Output of a DFT surrogate for real and hypothetical materials (not first-principles results).

| crystal | symmetry | system | functional | result |
|---|---|---|---|---|
| In1 Ni1 Zn2(102) slab | #123 | - | an ML model of the study of adsorption in HSE06+D4 (starting from r²SCAN's structures) | CH3 adsorption energy (HSE06+D4) 0.87 eV |
| B3 Na2 Si1(01-12) slab | #166 | - | an ML model of the study of adsorption in HSE06+D4 (starting from r²SCAN's structures) | H adsorption energy (HSE06+D4) -0.60 eV |
| TiNi3 | Pm-3m | (211) surface | ML-RPBE | RPBE adsorption energy of CO -1.72 eV |
| Mn6 Si1 V5(111) slab | #65 | - | ML-RPBE | RPBE-calculated nitrogen adsorption energy ΔE_N* -1.78 eV |
| Ga1 In1 Se1(112) slab | #115 | - | ML-RPBE | RPBE-calculated nitrogen adsorption energy ΔE_N* 1.02 eV |
| Nb1 Se2 Ti3(0001) slab | #164 | - | ML-RPBE | RPBE-calculated hydrogen adsorption energy ΔE_H* -0.90 eV |
| Bi1 Pd2 Sb1(10-10) slab | #187 | - | ML-r2SCAN | r2SCAN-calculated adsorption energy E_ads for NH3 -0.59 eV |
| ordered VGa0.75Al0.25(010) slab | #31 | - | an ML model of the study of adsorption in HSE06 (starting from r²SCAN's structures) | hydrogen adsorption energy calculated with the HSE06 hybrid functional -0.43 eV |
| Co4 Mg1 Pt3(100) slab | #123 | - | ML-r2SCAN | r2SCAN-calculated adsorption energy E_ads for NH3 -0.96 eV |
| P2 Si1 Zn1(010) slab | #33 | - | ML-r2SCAN | E_ad of O using r²SCAN 0.14 eV |
| As2 O1 Y4(100) slab | #139 | - | ML-BEEF-vdW, on RPBE's structures | E_ads(O) from BEEF-vdW -3.43 eV |
| Fe9 Ge4 Mn3(142) slab | #38 | - | ML-RPBE | RPBE-calculated nitrogen adsorption energy ΔE_N* -0.69 eV |
| Ir4 Pd1 Sn3(110) slab | #123 | - | ML-RPBE | RPBE-calculated nitrogen adsorption energy ΔE_N* 0.18 eV |
| As4 Ba4 Si1(001) slab | #137 | - | an ML model of the study of adsorption in HSE06+D4 (starting from r²SCAN's structures) | NH3 adsorption energy (HSE06+D4) -0.55 eV |
| Ba1 Bi3 In2 Si1 Te6(101) slab | #31 | - | an ML model of the study of adsorption in HSE06+D4 (starting from r²SCAN's structures) | H adsorption energy (HSE06+D4) -0.39 eV |
| O12 Rb2 Se3 Ti1(01-12) slab | #166 | - | ML-r2SCAN | E_ad of S using r²SCAN 0.66 eV |